Estimates, from a fitted model

For each compound: ML-estimated band gap [eV]; ML-estimated highest zone-centre phonon frequency [cm⁻¹]; ML-estimated melting point [kelvins]; ML-estimated Debye temperature Θ_D [kelvins]; ML-estimated Young's modulus [gigapascals]
SrSe₃ = 1.55 240 1073 220 53
Rb₂Ce₂Te₂PdS₃ = 1.43 310 1344 180 41.5
Al₀.₂₉In₀.₇₁P = 2.08 410 1385 340 95
Zn₀.₆Hg₀.₄Ru₁.₇₉Se₃ = 0.60 280 1333 230 87
Ti0.94Zr0.06Se2 = 0.08 310 1397 230 56
NaLaZnS₃ = 3.13 330 1339 270 59
Ga₀.₇₈B₀.₂₂N = 3.91 930 1943 690 319
LaYW2O9 = 3.98 920 1707 340 118